These calculated values have been blurred a little, so none is exact.

The φBp for orthorhombic Ir3Si4(100) deposited on orthorhombic CaSO4(001) (remark: this method failed a lab check: a barrier's change between two metals on one substrate), according to approximate r2SCAN+rVV10 with HSE06 band edges, is 4.24 eV.
Result for the 2D heterostructure W0.25Mo0.75S2/MoTeSe, approximate r2SCAN+rVV10 with HSE06 band edges level, conduction-band offset (top layer minus the bottom layer): 0.5 eV.
With exchange and correlation described by approximate r2SCAN+rVV10 with HSE06 band edges, the conduction-band offset (film minus the substrate) for P3121 GeO2(10-11) on Fm-3m Cs2PbCl6(100) is about 0.01 eV.
The value we adopt for the approximate r2SCAN+rVV10 with HSE06 band edges φBp of single-layer BiOI/Al(110) (remark: this method failed a lab check: a barrier's change between two contacts, against spectra) is about 2.4 eV.
The table lists the approximate r²SCAN energy of segregation to the interface from within In0.5Al0.5P for selenium substituted for phosphorus at the interface of In0.5Al0.5P grown on In0.5Ga0.5P(001) (0.78×10¹⁴/cm²) as -0.02 eV.
Density functional theory with approximate HSE puts the pair binding energy for (Va(Mg)–Va(Mg))[0] formed from Va(Mg)[0] + Va(Mg)[0] (energy released on pairing) for the Va(Mg)-Va(Mg) associate in periclase (MgO) (remark: v_Mg–v_Mg(0) can rearrange into a lower defect; the host may rearrange around v_Mg–v_Mg(0)) at 1.3 eV.
Our approximate r2SCAN (VASP, relaxed) estimate of the shift in the Schottky barrier for electrons for Ga for Si in plane 3 (site 4, with 4 Si as neighbours) at a contact of amorphous Co0.50Si0.50 on Si, sample 3 is 0.5 eV.
Approximate HSE pair binding energy for (Mg(Si)–Va(O))[−] formed from Mg(Si)[−] + Va(O)[0] (energy released on pairing) for the Mg(Si)-Va(O) associate in low quartz (SiO2): about 2.46 eV.
